Estimated by a model fitted to DFT

P4/nmm AgLaOS(001) on Pna21 BiInO3(110) was studied in estimated r²SCAN+rVV10, where its work per unit area to separate the interface into two free surfaces equals 0.82 J/m².
Within estimated r²SCAN+rVV10, a SrGa4(112)/Sr3Ti2O7(001) stack (remark: this method failed a lab check: work of separation) is found to have a work per unit area to separate the interface into two free surfaces of 0.7 J/m².
a SrGa4(112)/Sr2Nb5O9(001) stack was studied in estimated r²SCAN+rVV10, where its work per unit area to separate the interface into two free surfaces equals 0.87 J/m².
Within estimated r²SCAN+rVV10, an orthorhombic BiVO4(010)/Cr2O3(01-12) stack is found to have a work per unit area to separate the interface into two free surfaces of 1.75 J/m².
Within estimated r²SCAN+rVV10, Pb(111) on MoN(10−10) (δ-MoN structure) (remark: this method has passed no lab check, and failed one on pairs that react) is found to have a reversible work per unit area to separate the interface into two free surfaces of 0.98 J/m².
a Nd2O2S(0001)/AgGaSe2(101) stack was studied in estimated r²SCAN+rVV10, where its work per unit area to separate the interface into two free surfaces equals 0.55 J/m².
a Cr2O3(01-12)/NiSi3P4(100) stack was studied in estimated r²SCAN+rVV10, where its work per unit area to separate the interface into two free surfaces equals 0.97 J/m².
Within estimated r²SCAN+rVV10, a LiGa(100)/ScPt3(100) stack is found to have a work per unit area to separate the interface into two free surfaces of 3.66 J/m².
Within estimated r²SCAN+rVV10, a MnPt(101)/Ir4Si5(001) stack is found to have a work per unit area to separate the interface into two free surfaces of 3.03 J/m².
P6/mmm ScB2(0001) on P63mc ZnO(10-10) was studied in estimated r²SCAN+rVV10 (remark: this method failed a lab check: work of separation), where its work per unit area to separate the interface into two free surfaces equals 3.55 J/m².
a RhTe(10-11)/SnSe(100) [Pnma] stack was studied in estimated r²SCAN+rVV10 (remark: this method failed a lab check: work of separation), where its work per unit area to separate the interface into two free surfaces equals 0.45 J/m².
Within estimated r²SCAN+rVV10, Sc(0001) on BaSO4(100) (baryte structure) (remark: this method failed a lab check: a work of adhesion's change between two substrates) is found to have a reversible work per unit area to separate the interface into two free surfaces of 1.11 J/m².
Within estimated r²SCAN+rVV10, a TaRu(101)/GaSb(110) stack (remark: this method failed a lab check: work of separation) is found to have a work per unit area to separate the interface into two free surfaces of 2.29 J/m².
a LiTl(100)/AlPO4(0001) stack was studied in estimated r²SCAN+rVV10 (remark: this method failed a lab check: work of separation), where its work per unit area to separate the interface into two free surfaces equals 1.84 J/m².
a Ru5Si3(010)/K(100) stack was studied in estimated r²SCAN+rVV10, where its work per unit area to separate the interface into two free surfaces equals 1.28 J/m².
Within estimated r²SCAN+rVV10, I4/mcm Ta2Si(101) on P4mm BaTiO3(210) (remark: this method failed a lab check: work of separation) is found to have a work per unit area to separate the interface into two free surfaces of 2.32 J/m².
Within estimated r²SCAN+rVV10, a RbLuSe2(0001)/CuInSe2(110) stack is found to have a work per unit area to separate the interface into two free surfaces of 0.28 J/m².
P63/mcm Y5Ge3(0001) on P-3m1 La2O2S(0001) was studied in estimated r²SCAN+rVV10 (remark: this method failed a lab check: work of separation), where its work per unit area to separate the interface into two free surfaces equals 1.4 J/m².
a NiAl(110)/Ti2Se(100) stack was studied in estimated r²SCAN+rVV10, where its work per unit area to separate the interface into two free surfaces equals 2.57 J/m².
a Lu(10-11)/Ba2PCl(01-12) stack was studied in estimated r²SCAN+rVV10 (remark: this method failed a lab check: work of separation), where its work per unit area to separate the interface into two free surfaces equals 0.83 J/m².
P4/mmm NbIr(110) on Pm-3m MgPd(111) was studied in estimated r²SCAN+rVV10, where its work per unit area to separate the interface into two free surfaces equals 3.32 J/m².
Within estimated r²SCAN+rVV10, a Co2Al9(001)/CuCrO2(01-12) stack (remark: this method failed a lab check: work of separation) is found to have a work per unit area to separate the interface into two free surfaces of 1.88 J/m².
Within estimated r²SCAN+rVV10, P-3m1 NiTe2(0001) on P21/m TaS3(10-1) is found to have a work per unit area to separate the interface into two free surfaces of 0.27 J/m².
Within estimated r²SCAN+rVV10, P21/c MoO2(100) on P-3m1 Ta2C(0001) is found to have a work per unit area to separate the interface into two free surfaces of 3.79 J/m².
Within estimated r²SCAN+rVV10, a Co2MnGa(110)/Sr2Nb5O9(001) stack is found to have a work per unit area to separate the interface into two free surfaces of 1.81 J/m².
Cu(001) on MoO2(100) (tugarinovite structure) was studied in estimated r²SCAN+rVV10 (remark: this method has passed no lab check, and failed one on pairs that react), where its reversible work per unit area to separate the interface into two free surfaces equals 1.59 J/m².
Within estimated r²SCAN+rVV10, P4132 Ta3Al2C(110) on R3m NiS(11-20) is found to have a work per unit area to separate the interface into two free surfaces of 3.69 J/m².
Within estimated r²SCAN+rVV10, a rhombohedral LaAlO3(10-14)/AlN(11-20) stack is found to have a work per unit area to separate the interface into two free surfaces of 2.09 J/m².
an AlAsO4(01-12)/GaF3(01-12) stack was studied in estimated r²SCAN+rVV10, where its work per unit area to separate the interface into two free surfaces equals 1.33 J/m².
Fd-3m TiW(110) [bcc (110)] on P-31m PbSb2O6(10-11) was studied in estimated r²SCAN+rVV10 (remark: this method failed a lab check: work of separation), where its work per unit area to separate the interface into two free surfaces equals 3.66 J/m².
Within estimated r²SCAN+rVV10, a TiW(100) [bcc (100)]/GaSb(110) stack (remark: this method failed a lab check: work of separation) is found to have a work per unit area to separate the interface into two free surfaces of 2.71 J/m².
Within estimated r²SCAN+rVV10, CuPd(110) on a rock salt-structured TaN(001) substrate (remark: this method has passed no lab check, and failed one on pairs that react) is found to have a reversible work per unit area to separate the interface into two free surfaces of 3.03 J/m².